Neural-network predictions for real and hypothetical materials (not first-principles results).

Calculations on a trigonal silica(10-10)/terbium nitride (100) stack, lattice match 2 with ML-r²SCAN+rVV10 with HSE06 band edges (remark: 4f levels left out) yield a CBO (SiO2 relative to TbN) of 3.57 eV.
Calculations on a XeIF7(112)/copper indium sulfide (110) stack, lattice match 2 with ML-r²SCAN+rVV10 with HSE06 band edges yield a CBO (XeIF7 relative to CuInS2) of 0.82 eV.
Calculations on R-3m CuInO2(01-12) on P3221 SiO2(01-11) with ML-r²SCAN+rVV10 with HSE06 band edges yield a CBO (CuInO2 relative to SiO2) of -3.20 eV.
With ML-r²SCAN+rVV10 with HSE06 band edges, we obtain for a lithium sulfide (110)/Bi2TeO6(010) stack a CBO (Li2S relative to Bi2TeO6) of 2.28 eV.
Calculations on a calcium cyanamide (01-12)/AlInN2(010) [wurtzite (10-10)] stack with ML-r²SCAN+rVV10 with HSE06 band edges yield a CBO (CaCN2 relative to AlInN2) of 1.95 eV.
Calculations on I41/a CaWO4(001) on P3121 Te(10-10) with ML-r²SCAN+rVV10 with HSE06 band edges yield a CBO (CaWO4 relative to Te) of 1.49 eV.
Calculations on a calcium iodide (0001)/Rb2Se3(110) stack with ML-r²SCAN+rVV10 with HSE06 band edges yield a CBO (CaI2 relative to Rb2Se3) of 0.42 eV.
Calculations on a zirconium diselenide (0001)/scandium oxide (100) stack with ML-r²SCAN+rVV10 with HSE06 band edges yield a CBO (ZrSe2 relative to Sc2O3) of -3.23 eV.
Calculations on a hexagonal molybdenum disulfide (0001)/cadmium telluride (110) stack with ML-r²SCAN+rVV10 with HSE06 band edges yield a CBO (MoS2 relative to CdTe) of 0.01 eV.
Calculations on Fm-3m LiI(100) on P3121 Te(10-10) with ML-r²SCAN+rVV10 with HSE06 band edges yield a CBO (LiI relative to Te) of 3.12 eV.
With ML-r²SCAN+rVV10 with HSE06 band edges, we obtain for Immm LiC(101) on P-3m1 SnSe2(0001) a CBO (LiC relative to SnSe2) of 3.06 eV.
Calculations on a rubidium telluride (111)/barium hydride (001) stack with ML-r²SCAN+rVV10 with HSE06 band edges yield a CBO (Rb2Te relative to BaH2) of -1.03 eV.